ML estimates for real and hypothetical materials (not calculations):

[ML-r²SCAN+rVV10] HgSb2F12 in P-1 (remark: without LO-TO splitting): highest phonon wavenumber at q = 0 (without LO–TO splitting) = 688 cm⁻¹